# Properties predicted by machine learning (not simulated directly)

Calculations on the point defect v_Ga× in Ga4P3As (P-43m, cubic) (Ga-rich limit) with ML-r2SCAN+rVV10 yield an energy of formation of 4.46 eV. With ML-r²SCAN, we obtain for an ErAs/ZnTe(110) Schottky contact an interface energy per unit area of 0.23 J/m^2.